Approximate values: calculated results with some random noise added.

With the approximate HSE06 hybrid DFT functional, the metastable transition level above valence band (-1/-2) for the C-C pair (C_Si–C_O) in quartz (SiO₂) (P3₂21, no. 154) (remark: C_O–C_Si(-2) has rearranged away from the named sites) works out to 5.47 eV.
With the approximate r2SCAN+rVV10 with HSE06 band edges functional, the hole barrier from the lower sheet into the upper for the SnSe₂/BiTeI vdW heterojunction (remark: this method failed a lab check: barrier for holes) works out to 0.27 eV.
For Vac_Ti-mediated Cu_Ti diffusion in hcp Ti, the upper bound on the migration barrier (in all three dimensions) expected from approximate r2SCAN meta-GGA is about 0.7 eV.
System: Vac_Ru-mediated Ga_Ru diffusion in hcp Ru; functional: approximate r2SCAN meta-GGA; activation energy of diffusion: 4.4 eV.
Within approximate r2SCAN meta-GGA, the segregation energy (from the interior of AlAs) for Bi in place of As at the interface of AlAs on GaAs(001) (0.78×10¹⁴ per cm²) comes to -0.38 eV.
The approximate PBE0 number for the binding energy (positive if they attract) (Ta_Zr(0) + v_O(0) → Ta_Zr–v_O(0)) of the vacancy-Ta pair (Vac_O–Ta_Zr) in monoclinic ZrO₂ is about 0.62 eV.
The electron barrier from the lower sheet into the upper that approximate r2SCAN+rVV10 with HSE06 band edges assigns to the ZrSeS/GeSe vdW heterojunction (remark: unreliable, as it has next to no gap) is -1.7 eV.
Approximate r2SCAN meta-GGA migration barrier (in all three dimensions) for Vac_Zr-mediated Ni_Zr diffusion in rock salt ZrN: 2.38 eV.
What does approximate HSE06 hybrid DFT give for the transition level below conduction band (-1/-2) of the vacancy-Al pair (Vac_O–Al_Zr) in monoclinic ZrO₂ (P2₁/c, no. 14) (remark: at or just beyond a band edge in HSE06)? -0.03 eV.
Estimated migration barrier (in all three dimensions) for Naᵢ migration in zinc blende ZnSe (1+ charge state) (approximate r2SCAN meta-GGA): about 1.37 eV.
The short answer is that the approximate HSE06 hybrid DFT binding energy (positive if they attract) (Fermi level at mid-gap) for the Li-C pair (Li_Ga–C_O) in beta-Ga₂O₃ (remark: C_O–Li_Ga(+4) has rearranged away from the named sites) is about 5.4 eV.
The approximate r2SCAN with HSE06 band edges functional places the hole barrier for the Y₃Si₅/4H-SiC(0001̄) interface (remark: this method failed its lab check) at about 0.6 eV.
For the vacancy-Li pair (Vac_N–Li_Ga) in α-GaN, the lowest energy found relative to the nearest pair (charge +1, 3.73 Å apart) at the approximate r2SCAN meta-GGA level of theory is 1.4 eV.
Evaluating the electron barrier for P63/mmc Ti3Al(0001) on Fd-3m CoCr2O4(111) (remark: this method failed a lab check: a barrier's change between two metals on one substrate) with approximate r2SCAN+rVV10 with HSE06 band edges gives about 1.39 eV.
